Calculated results with some random noise added

[approximate HSE06] cubic Y2O3, 1NN complex of the H_i defect with Hf substituting for Y: thermodynamic charge transition level (+2/0) from the valence band = 3.5 eV